Surrogate-model predictions

Calculations on P-3m1 SiTe2(10-10) on P3121 GeO2(10-11) with estimated r2SCAN+rVV10 (remark: this method failed a lab check: work of separation) yield an ideal work of separation of 0.95 J/m².
With estimated r2SCAN+rVV10, we obtain for Mg(0001) on top of PtAl(110) an ideal work of separation of 2.69 J/m².
With estimated r2SCAN+rVV10, we obtain for AlP(100) on top of Sr2ZnN2(001) an ideal work of separation of 1.91 J/m².
With estimated r2SCAN+rVV10, we obtain for LaZn(110) on top of IrGe(001) an ideal work of separation of 2.86 J/m².
Calculations on TiB2(0001) on top of Ag2SO4(001) with estimated r2SCAN+rVV10 (remark: this method failed a lab check: work of separation) yield an ideal work of separation of 3.19 J/m².
With estimated r2SCAN+rVV10, we obtain for VTc(100) on top of CaO(100) (remark: this method failed a lab check: work of separation) an ideal work of separation of 1.52 J/m².
With estimated r2SCAN+rVV10, we obtain for Cu6Sn5(001) on top of Si3Ge(110) [diamond structure (100)] (remark: this method failed a lab check: work of separation) an ideal work of separation of 2.17 J/m².
Calculations on ZrRh3(110) on top of Bi2O2Se(112) with estimated r2SCAN+rVV10 (remark: this method failed a lab check: work of separation) yield an ideal work of separation of 2.69 J/m².
Calculations on W5Si3(100) on top of CoSi(100) with estimated r2SCAN+rVV10 yield an ideal work of separation of 2.98 J/m².
With estimated r2SCAN+rVV10, we obtain for Al3Sc(111) on KBr(110) (rock salt structure) (remark: this method failed a lab check: a work of adhesion's change between two substrates) an ideal work of separation of 0.39 J/m².
With estimated r2SCAN+rVV10, we obtain for Mo-terminated Mo3Si(001) covered by Ga(010) (remark: this method has passed no lab check, and failed one on pairs that react) an ideal work of separation of 3.61 J/m².
With estimated r2SCAN+rVV10, we obtain for YZn(100) on top of Ra(110) an ideal work of separation of 1.42 J/m².
Calculations on P63/mmc Nb2GaC(0001) on Cmcm BaPdS2(110) with estimated r2SCAN+rVV10 (remark: this method failed a lab check: work of separation) yield an ideal work of separation of 3.28 J/m².
Calculations on ZrC(100) on top of HfSiO4(110) with estimated r2SCAN+rVV10 (remark: this method failed a lab check: work of separation) yield an ideal work of separation of 0.69 J/m².
Calculations on I4/mmm La2BiO2(103) on Pm-3m FeRh(110) with estimated r2SCAN+rVV10 yield an ideal work of separation of 1.77 J/m².
Calculations on I4/mmm NbGa3(112) on Pna21 MgGeN2(010) with estimated r2SCAN+rVV10 (remark: this method failed a lab check: work of separation) yield an ideal work of separation of 2.07 J/m².